These calculated values have been blurred a little, so none is exact

formula, space group, system, functional, remark, result
w-AlN, -, complex of C at a site normally held by N and substitutional Hf on the Al site at nearest-neighbour separation, approximate HSE06, -, E(0/-1) − E_VBM 5.62 eV
wurtzite GaN, P63mc, Be_Ga-V_Ga complex, approximate HSE06, Be_Ga–v_Ga can rearrange into a lower defect, thermodynamic -1/-2 level above the valence band 1.28 eV
periclase (MgO), -, Mg vacancy, approximate HSE06, -, position of the 0/-1 level above the VBM 0.92 eV
monoclinic HfO2, -, Nb_Hf substitutional defect in the first coordination shell of a vacant Hf site, approximate HSE06, Nb_Hf–v_Hf(-4) may not be converged; Nb_Hf–v_Hf can rearrange into a lower defect, energy of the -3/-4 transition above the valence band top 4.85 eV
α-quartz SiO2, -, single B atom replacing Si and a single F interstitial side by side, approximate HSE06, B_Si–F_i(-2) is lower with its parts further apart; B_Si–F_i can rearrange into a lower defect, transition level above valence band (-1/-2) 4.38 eV
zinc-blende InP, -, N_P-V_In complex, approximate HSE06, the host may rearrange around N_P–v_In(+5); N_P–v_In(+3) can rearrange into a lower defect; the host may rearrange around N_P–v_In(+3); N_P–v_In can rearrange into a lower defect; at or just beyond a band edge in HSE06, energy of the +5/+3 transition above the valence band top -0.13 eV
4H-SiC, P6_3mc, complex formed by Cl at the C position and vanadium at the Si position, approximate DFT-HSE06, -, (+2/+1) charge transition level above the VBM 2.06 eV
cubic Y2O3, -, Hf on Y's site next to interstitial H, approximate HSE06, -, position of the +2/0 level above the VBM 3.16 eV